# Machine-learning estimates

| Formula | Space group | Functional | Hyperbolic bandwidth [eV] |
|---|---|---|---|
| orthorhombic Sc<sub>4</sub>VRh<sub>3</sub> | Pmmm | ML-r2SCAN | 0.000 |
| Y8As3TeSe4 | R-3m | ML-r²SCAN+rVV10 | 0.000 |
| monoclinic Sr<sub>3</sub>Ag<sub>4</sub>Au<sub>2</sub> | C2/m | ML-r2SCAN | 0.000 |
| tetragonal Mn<sub>2</sub>Co<sub>2</sub>RhPtAl<sub>2</sub> | P-4m2 | ML-r2SCAN | 0.000 |
| triclinic La<sub>2</sub>Co<sub>2</sub>Ge<sub>2</sub>C | P-1 | ML-r2SCAN | 0.000 |
| tetragonal FeNi<sub>2</sub>AlN | P4/mmm | ML-r2SCAN | 0.000 |
| tetragonal La<sub>3</sub>PdIn<sub>11</sub> | P4/mmm | ML-r2SCAN | 0.000 |
| tetragonal NbNiRuZn | I-4m2 | ML-r2SCAN | 0.005 |
| hexagonal SrMn<sub>6</sub>As<sub>4</sub> | P-6m2 | ML-r2SCAN | 0.000 |
| orthorhombic Sr<sub>4</sub>Pd<sub>3</sub>Y | Pmm2 | ML-r2SCAN | 0.000 |
| orthorhombic BaHfCu<sub>2</sub>Pd | Imm2 | ML-r2SCAN | 0.000 |
| monoclinic Mg<sub>8</sub>PdBi<sub>2</sub> | C2/m | ML-r2SCAN | 0.000 |